the EuSb₁₅Cl₄₈ (110) surface (Cm, #8) was studied in ML-r2SCAN+rVV10, where its surface formation energy equals 0.18 J/m^2.
Within ML-r2SCAN+U, Ag3NiNbO5 (C2/m) is found to have a bulk modulus B of 123 GPa.